Within ML-r2SCAN+rVV10, C6H4Cu2N2S2 (113) (No. 40) (from the bulk band edges) is found to have an ionization energy of 4.73 eV. Within an ML model of a dielectric-dependent hybrid+SOC, K0.5Na0.5NbO3/AgNbO3, pseudomorphic on KTa0.25Sb0.75O3(001) (remark: this method failed a lab check) is found to have a hole barrier from the first layer into the second of -0.70 eV. Within ML-RPBE, ZrTi2Ni4Sb4 (110) (No. 121) is found to have an adsorption energy of OH by RPBE of -1.37 eV. GaSb/ZnS0.25Se0.75 on GaAs(110) was studied in ML-HSE06+SOC (remark: this method failed a lab check), where its electron barrier from the first layer into the second equals 0.14 eV. AlP/In0.25Al0.75As0.6875P0.3125, pseudomorphic on Al0.9375Ga0.0625As0.375P0.625(001) was studied in ML-HSE06+SOC (remark: this method failed a lab check), where its hole barrier from the first layer into the second equals -0.65 eV. Within ML-r2SCAN+rVV10, a-(ZnO)0.49(HfO2)0.38(TiO2)0.13 (remark: a learned potential made the glass) is found to have a formation energy of -2.81 eV/atom. InGaSb (56.25% In)/ZnCdS (50% Zn), pseudomorphic on InP(001) was studied in ML-HSE06+SOC (remark: this method failed a lab check), where its electron barrier from the first layer into the second equals -0.21 eV. Within ML-r2SCAN+rVV10, Tl12In2Te11Se3 (No. 140) is found to have a plasma frequency of 1.48 eV.